Formula & Space group & Theory & Refractive index at 589 nm \\
\hline
Ba4Ca9Mg3Ge4N16 & P2 & ML-r2SCAN shifted to the HSE06 gap & 2.4 \\
Cu2La4MoO12Zn & C2/m, No. 12 & ML-r2SCAN+U shifted to the HSE06 gap & 2.3 \\
GePtSb & P21/c, No. 14 & ML-r2SCAN shifted to the HSE06 gap & 4.6 \\
CsYSiS4 & P212121 & ML-r2SCAN shifted to the HSE06 gap & 2.2 \\
CaCs3O8Ru2 & P-3m1, No. 164 & ML-r2SCAN shifted to the HSE06 gap & 2.1 \\
CO4Ta & Cmmm, No. 65 & ML-r2SCAN+rVV10 shifted to the HSE06 gap & 2.1 \\
As2Fr2O8Th & Pc, No. 7 & ML-r2SCAN shifted to the HSE06 gap & 1.8 \\
Ag2O4PTl & I222, No. 23 & ML-r2SCAN shifted to the HSE06 gap & 2.1 \\
perovskite MnO3Sm & - & ML-r2SCAN+U shifted to the HSE06 gap & 2.4 \\
Al3CdSb5 & P-4, No. 81 & ML-r2SCAN shifted to the HSE06 gap & 4.6 \\
C13H8Br2ClN3O2 & P-1, No. 2 & ML-r2SCAN+rVV10 shifted to the HSE06 gap & 2.0 \\
HgK4O6Se & C2, No. 5 & ML-r2SCAN+U shifted to the HSE06 gap & 1.9 \\
O6Ra2SeSr & Fm-3m, No. 225 & ML-r2SCAN shifted to the HSE06 gap & 2.0 \\
ordered SrBr1.5Cl0.5 & P-4m2, No. 115 & ML-r2SCAN+rVV10 shifted to the HSE06 gap & 1.8 \\
Ba3Ti2Cr2CdO12 & I4/mmm & ML-r2SCAN+U shifted to the HSE06 gap & 2.8 \\
Ca2O6PbZr & P4/mmm, No. 123 & ML-r2SCAN shifted to the HSE06 gap & 2.1 \\